Properties predicted by machine learning for known or invented materials:

platinum disulfide (PtS₂) [R3̄m], N-on-S substitution by ML-DD-RSH-CAM (remark: further charges may be stable) → acceptor ionization energy (0/-1) 1.52 eV
Y₄Mn₁₄Co₃₉Ge₂₃ [Immm] by ML-r2SCAN meta-GGA → predicted electronic band gap 0.00 eV